ML estimates for known or invented materials:

ML-r²SCAN run on rhombohedral In12 Nb11 V6 W1 Zr3 (10-17) surface (No. 155) finished: vacuum work function = 4.07 eV
ML-r2SCAN+rVV10 run on rhombohedral Be2 S1 (No. 166) finished: free-carrier plasma frequency = 3.60 eV
ML-r²SCAN run on tetragonal In1 Pt5 Zn4 (No. 123) finished: shear modulus μ = 64 GPa
ML-r2SCAN, quasi-harmonic to first order run on rhombohedral C21H21ClO3Sn (No. 146) finished: mean linear thermal expansion coefficient at 300 K from r2SCAN = 24.3 10⁻⁶/K
ML-r2SCAN+rVV10 run on 2L-LaAgP2Te6 (remark: this method failed a lab check) finished: work of adhesion (W_ad) = 0.290 J/m^2
ML-r2SCAN+U and HSE06 run on monoclinic Bi1 Cr1 O3 (No. 15) finished: electronic contribution to the dielectric constant = 6.07
ML-HSE06 + SOC run on In0.4375Al0.375Ga0.1875As/Si0.25Ge0.75 on Ge(110) (remark: this method failed a lab check) finished: barrier height for holes going from In0.4375Al0.375Ga0.1875As to Si0.25Ge0.75 = -0.41 eV
ML-r²SCAN run on monoclinic Mo1 Nb1 W4 (20-1) surface (No. 12) finished: vacuum work function = 3.90 eV
ML-r2SCAN+rVV10 with HSE06 band edges run on Ni3Se2(01-12)/BaZnF4(010) contact (remark: this method failed a lab check) finished: n-type Schottky barrier height = 2.65 eV
ML-r²SCAN run on Ba4SbN (C2/c), neutral N vacancy, N-rich finished: defect formation energy = 1.85 eV
ML-r2SCAN+U run on rhombohedral Cd4 Cr1 O8 (No. 166) finished: shear modulus μ = 29.4 GPa
an ML model of a dielectric-dependent hybrid + SOC run on β-In0.25Ga1.75O3/β-Al0.25In0.25Ga1.5O3 on β-Al0.5Ga1.5O3(010) (remark: this method failed a lab check) finished: barrier height for electrons going from β-In0.25Ga1.75O3 to β-Al0.25In0.25Ga1.5O3 = 0.23 eV
ML-r²SCAN run on Sr3V2MoO9 (P4/mmm) (remark: without LO-TO splitting) finished: highest-frequency Γ mode without LO–TO splitting = 776 1/cm
ML-r²SCAN run on amorphous Co0.43Ti0.34Si0.23 (remark: a learned potential made the glass) finished: density = 6.24 g/cm³
ML-r²SCAN run on orthorhombic Ba2 N4 Sr1 W1 (No. 70) finished: electronic contribution to the dielectric constant = 5.46
ML-r²SCAN run on BaFe2Si (P4/mmm), (001) surface finished: energy of fluorine adsorption with the regularized-restored SCAN (r²SCAN) functional = -2.78 eV
ML-r²SCAN run on ZrTi3Ga2N2 (P3m1), (01-11) surface finished: surface energy σ = 1.84 J/m^2
ML-r2SCAN, quasi-harmonic to first order run on monoclinic In4 Mg7 Rb7 Sr6 (No. 12) finished: mean linear thermal expansion coefficient at 300 K from r2SCAN = 26.0 10⁻⁶/K
ML-r2SCAN+rVV10 run on Ag(111)/orthorhombic perovskite-structured CaTiO3(100) interface (remark: this method failed a lab check) finished: separation work = 0.71 J/m^2
ML-r²SCAN run on tetragonal B1 Fe3 (110) surface (No. 123) finished: vacuum work function = 4.61 eV
ML-HSE06 + SOC run on In0.125Al0.875As0.4375P0.5625/AlAs on GaAs(001) (remark: this method failed a lab check) finished: barrier height for electrons going from In0.125Al0.875As0.4375P0.5625 to AlAs = 0.14 eV
ML-r2SCAN+rVV10 run on tetragonal La1 Se1 Sn1 (No. 107) finished: shear modulus μ = 34.5 GPa
ML-r²SCAN run on FeSi3 on amorphous HfSiO4 with 2 O/nm² between them (remark: a learned potential made the glass; this method failed a lab check) finished: metal gate effective work function = 4.55 eV
ML-r2SCAN+rVV10 run on amorphous Ge26P17Hf57 (remark: a learned potential made the glass) finished: density = 11.19 g/cm³
ML-r²SCAN run on monoclinic Ca2 O5 Y2 (No. 10) finished: B_0 = 119 GPa
ML-r²SCAN run on orthorhombic Ir5 Rh1 (No. 65) finished: free-carrier plasma frequency = 8.86 eV
ML-r²SCAN run on rhombohedral Mo1 O2 Sc1 (No. 146) finished: ΔH_f = -2.56 eV/atom
ML-r2SCAN+rVV10 run on V3Co3NiS12 (P222) finished: ΔH_f = -0.71 eV/atom
ML-r2SCAN+rVV10 with HSE06 band edges run on NiAl(110)/rhombohedral trifluoride-structured AlF3(01−12) interface finished: n-type Schottky barrier height = 2.06 eV
ML-r²SCAN run on film of NbRu on a-HfSiO4 (remark: a learned potential made the glass) finished: W_sep (unrelaxed) = 1.82 J/m^2
ML-HSE06 + SOC run on CdS0.8125Te0.1875–Zn0.3125Mg0.6875S0.25Se0.75 heterointerface, coherently strained to (110)-oriented GaSb (remark: this method failed a lab check) finished: barrier height for electrons going from CdS0.8125Te0.1875 to Zn0.3125Mg0.6875S0.25Se0.75 = 0.72 eV
ML-r²SCAN run on film of Lu on a-Al2O3, with 2 O/nm² at the interface (remark: a learned potential made the glass; this method failed a lab check) finished: metal gate effective work function = 3.36 eV